Q: What does ML-DFT-r2SCAN give for CaAu$_{2}$O$_{2}$ (No. 141)?
A: The high-frequency relative permittivity is 7.0.

Task: estimate the ML-r²SCAN+rVV10 with HSE06 band edges result for a film of W(110) on LaInO$_{3}$(010).
Answer: n-SBH 1.1 eV

Task: estimate the ML-r²SCAN+U result for CaLaCoRuO$_{6}$ (No. 4).
Answer: shear modulus 67 GPa

Q: What does ML-r²SCAN with HSE06 band edges give for Mg$_{\mathrm{Lu}}$ in LSO (No. 15) (remark: further charges may be stable)?
A: The (0/-) defect level above the top of the valence band is 1.6 eV.

Task: estimate the ML-r²SCAN+D3 result for glassy Se-As-Sb-Si (24 at.% As, 21 at.% Sb and 16 at.% Si, balance Se) (remark: a learned potential made the glass).
Answer: formation energy per atom -0.1 eV per atom

Q: What does ML-r²SCAN+rVV10 give for Ba$_{2}$I$_{3}$Cl (No. 14)?
A: The predicted E$_{g}$ is 4.2 eV.

Q: What does ML-r²SCAN+rVV10 give for C$_{10}$H$_{14}$Br$_{3}$NaO$_{5}$Po (No. 2)?
A: The m$_{e}$* is 4 m₀.

Q: What does ML-r²SCAN+U give for the bismuth iron thallium oxide Bi2FeTlO6 (R3, No. 146) (calculated at 300 K)?
A: The isotope-pure lattice thermal conductivity (LTC) is 2.2 W m⁻¹ K⁻¹.

Q: What does ML-DFT-r2SCAN give for a pair of Cu_Ni and Ni_Cu antisite defects in NiCu$_{3}$ (No. 221) (charge: 0)?
A: The site-exchange energy for two neighboring atoms is -0.1 eV.

Task: estimate the ML-DFT-r2SCAN result for K$_{3}$Ca$_{7}$ (No. 12).
Answer: shear modulus 5 GPa

Q: What does ML-r²SCAN+rVV10 with HSE06 band edges give for RbErO$_{2}$(0001) with an InSe(0001) [P-6m2] overlayer, lattice match 2 (remark: 4f levels left out)?
A: The VBM of InSe relative to RbErO$_{2}$ is -0.7 eV.

Q: What does ML-r²SCAN+rVV10 give for amorphous Sn48In43Zn9 oxide (remark: a learned potential made the glass)?
A: The Young's modulus E is 117 GPa.